Estimated by a model fitted to DFT

crystal; space group; case; theory; migration barrier [eV]
ordered Hf0.5Zr0.5O2; Pc; interstitial phosphorus diffusion, ordered ferroelectric, q = +3; ML-predicted r²SCAN; 1.5